Machine-learning estimates, not calculations

1. Fm-3m PrH2(111) on Im-3m W(110): surrogate r2SCAN+rVV10 work of separation 2.74 J/m²
2. hexagonal TaS2(0001)/rhombohedral MoS2(0001) stack: surrogate r2SCAN+rVV10 (remark: this method failed a lab check: work of separation) work of separation 0.39 J/m²
3. hexagonal WC(10-11)/tetragonal SrAu2O4(112) stack: surrogate r2SCAN+rVV10 (remark: this method failed a lab check: work of separation) work of separation 4.27 J/m²
4. orthorhombic Zn2SnO4(100) [spinel (110)]/cubic TbNiSb(110) stack: surrogate r2SCAN+rVV10 work of separation 2.62 J/m²
5. tetragonal BaNb7O9(001)/hexagonal CdS(10-10) stack: surrogate r2SCAN+rVV10 (remark: this method failed a lab check: work of separation) work of separation 0.84 J/m²
6. cubic Na(111)/hexagonal Ta2AlC(0001) stack: surrogate r2SCAN+rVV10 work of separation 1.46 J/m²
7. cubic SrHg(100)/rhombohedral Sr3P2O8(0001) stack: surrogate r2SCAN+rVV10 (remark: this method failed a lab check: work of separation) work of separation 0.4 J/m²
8. cubic V3Sb(110)/monoclinic TaS3(10-1) stack: surrogate r2SCAN+rVV10 work of separation 3.68 J/m²
9. tetragonal NbAs(101)/orthorhombic ScGe(001) stack: surrogate r2SCAN+rVV10 work of separation 2.16 J/m²
10. rhombohedral Ni3C(01-12)/orthorhombic Ca2Si(100) stack: surrogate r2SCAN+rVV10 (remark: this method failed a lab check: work of separation) work of separation 2.7 J/m²
11. Pm-3m FeRh(110) on I-42d CuInTe2(001): surrogate r2SCAN+rVV10 (remark: this method failed a lab check: work of separation) work of separation 1.78 J/m²
12. cubic GeTe(100)/hexagonal BaAgSb(0001) stack: surrogate r2SCAN+rVV10 work of separation 0.5 J/m²